SnTa₂O₇ (space group Pnna)
functional: ML-r2SCAN+rVV10
formation enthalpy: -2.8 eV/atom

YThO₃I (space group P-3m1)
functional: ML-r2SCAN meta-GGA
high-frequency dielectric constant: 4.3

a-Mg₀.₃₇Hf₀.₃₆Zr₀.₁₄Al₀.₁₃O₁.₅₇
functional: ML-r2SCAN with HSE06's shift
remark: a learned potential made the glass; this method failed a lab check
predicted optical band gap Eg from the Tauc plot: 5.5 eV

Al (space group Fm-3m), dilute Ba solute
functional: ML-r2SCAN meta-GGA
ΔH_sol (elemental solute reference): 3.2 eV

MgCl₂(0001) with a ZrSe₂(0001) overlayer
functional: ML-r2SCAN+rVV10 with HSE06 band edges
VBO (ZrSe₂ relative to MgCl₂): 3.1 eV

Ti₃SiC₂/BP(110) contact
functional: ML-r2SCAN meta-GGA
specific interface energy γi: -0.3 J/m2

Na in Ru at 550 K
functional: ML-r2SCAN meta-GGA
segregation free energy at grain boundaries (ΔF_seg): -1.0 eV

Zr₃Au₂Pd₄ (space group C2/m)
functional: ML-r2SCAN meta-GGA
K0: 165 GPa